Surrogate-model predictions

{"formula": "hexagonal NiSb(10-10) on a cubic LaNi2(100) substrate", "xc": "estimated r²SCAN+rVV10", "work of separation [J/m²]": 2.49}
{"formula": "P63/mmc ZrNi3(10-10) on F-43m ZnS(100)", "xc": "estimated r²SCAN+rVV10", "remark": "this method failed a lab check: work of separation", "work of separation [J/m²]": 2.2}
{"formula": "Ca(001)–zircon-structured YVO4(100) interface", "xc": "estimated r²SCAN+rVV10", "remark": "this method failed a lab check: a work of adhesion's change between two substrates", "work of separation [J/m²]": 1.52}
{"formula": "hexagonal VB2(10-12) on a cubic NbO(100) substrate", "xc": "estimated r²SCAN+rVV10", "work of separation [J/m²]": 5.25}
{"formula": "rhombohedral Sb2Te3(0001) on a rhombohedral Ga2O3(01-12) substrate", "xc": "estimated r²SCAN+rVV10", "work of separation [J/m²]": 0.4}
{"formula": "P-4m2 Ga2AsP(100) [zincblende (110)] on F-43m GaN(110)", "xc": "estimated r²SCAN+rVV10", "work of separation [J/m²]": 1.68}
{"formula": "cubic K2SnCl6(100) on a tetragonal AcOCl(001) substrate", "xc": "estimated r²SCAN+rVV10", "work of separation [J/m²]": 0.3}
{"formula": "orthorhombic V6Si5(010) on a bct In(001) substrate", "xc": "estimated r²SCAN+rVV10", "work of separation [J/m²]": 2.18}
{"formula": "C2/m CuAl(11-2) on F-43m ScNiBi(110)", "xc": "estimated r²SCAN+rVV10", "remark": "this method failed a lab check: work of separation", "work of separation [J/m²]": 2.19}
{"formula": "orthorhombic CuTe(001) on a B2 HoHg(111) substrate", "xc": "estimated r²SCAN+rVV10", "work of separation [J/m²]": 1.83}
{"formula": "hexagonal Pt2B(10-10) on a rhombohedral NaNO3(0001) substrate", "xc": "estimated r²SCAN+rVV10", "remark": "this method failed a lab check: work of separation", "work of separation [J/m²]": 0.53}
{"formula": "γ-Ni(100) on a cubic VN(100) substrate", "xc": "estimated r²SCAN+rVV10", "work of separation [J/m²]": 2.91}
{"formula": "cubic SrS(100) on a cubic SrZrO3(110) substrate", "xc": "estimated r²SCAN+rVV10", "work of separation [J/m²]": 0.69}
{"formula": "Fm-3m PrH2(110) on Ia-3 Gd2O3(110)", "xc": "estimated r²SCAN+rVV10", "remark": "this method failed a lab check: work of separation", "work of separation [J/m²]": 1.86}
{"formula": "I4/m Hf5Te4(110) on P63/mmc La(0001)", "xc": "estimated r²SCAN+rVV10", "work of separation [J/m²]": 1.56}
{"formula": "rhombohedral NaTmS2(10-14) on an orthorhombic CaSnO3(001) substrate", "xc": "estimated r²SCAN+rVV10", "work of separation [J/m²]": 0.94}